Machine-learning estimates, not calculations

1. monoclinic HfO2 (space group P21/c), P on O's site next to interstitial N: estimated HSE complex binding energy (positive if bound) for P_O^{•••••} + N_i^{•••} -> (P_O–N_i)^{••••••••} -1.08 eV
2. monoclinic zirconia, complex of a Ni interstitial defect and a Sn dopant on a Zr site: ML-predicted HSE complex binding energy (positive if bound) for EF at midgap 0.25 eV
3. bixbyite In2O3 (space group Ia-3), Si on In's site next to interstitial H: ML-estimated HSE complex binding energy (positive if bound) for Si_In^{•} + H_i^{•} -> (Si_In–H_i)^{••} 0.3 eV
4. sapphire (alumina), complex of a Ni interstitial defect and a Cu interstitial defect: ML-predicted HSE complex binding energy (positive if bound) for Cu_i^{••} + Ni_i^{••} -> (Cu_i–Ni_i)^{••••} -1.19 eV